Surrogate-model predictions

| Crystal | Method | Remark | Ideal work of separation [J/m2] |
|---|---|---|---|
| orthorhombic CaZrO$_{3}$ (100)/tetragonal BaTiO$_{3}$ (110) stack | surrogate r²SCAN+rVV10 | - | 2.74 |
| cubic NaBr (100)/tetragonal CdSnAs$_{2}$ (110) stack | surrogate r²SCAN+rVV10 | - | 0.29 |
| face-centered cubic Pd (111)/trigonal Ta$_{2}$C (10-10) stack | surrogate r²SCAN+rVV10 | - | 5.54 |
| hexagonal Tc (10-10)/face-centered cubic Pt (111) stack | surrogate r²SCAN+rVV10 | - | 5.08 |
| Pm-3m CoGa(110) on Pnma Sb2Se3(100) | surrogate r²SCAN+rVV10 | this method failed a lab check: work of separation | 0.9 |
| orthorhombic Ru$_{5}$Si$_{3}$ (110)/cubic YB$_{6}$ (110) stack | surrogate r²SCAN+rVV10 | - | 4.71 |
| tetragonal Sn (100)/cubic CuI (110) stack | surrogate r²SCAN+rVV10 | this method failed a lab check: work of separation | 0.47 |
| chalcopyrite MgGeP$_{2}$ (110)/tetragonal PrOCl (001) stack | surrogate r²SCAN+rVV10 | - | 0.39 |
| Pm-3m ScPt(110) on P42/mnm NiF2(100) | surrogate r²SCAN+rVV10 | this method failed a lab check: work of separation | 1.13 |
| hexagonal YB$_{2}$ (10-11)/monoclinic BaBiO$_{3}$ (111) stack | surrogate r²SCAN+rVV10 | this method failed a lab check: work of separation | 3.67 |
| Im-3m Na(111) on Pm-3m ScAl3(110) | surrogate r²SCAN+rVV10 | - | 0.92 |
| P-3m1 ZrSe2(0001) on P-3m1 CaI2(0001) | surrogate r²SCAN+rVV10 | - | 0.19 |
| Tl (0001) on top of Li$_{2}$CO$_{3}$ (001) | surrogate r²SCAN+rVV10 | this method failed a lab check: a work of adhesion's change between two substrates | 0.36 |
| body-centered cubic Li (110)/cubic Laves phase PrMg$_{2}$ (110) stack | surrogate r²SCAN+rVV10 | - | 1.31 |
| cubic NbO (110)/D03-ordered Fe$_{3}$Al (100) stack | surrogate r²SCAN+rVV10 | - | 3.14 |
| Pbcn Mo2C(101) on Pm-3m RuAl(111) | surrogate r²SCAN+rVV10 | - | 5.21 |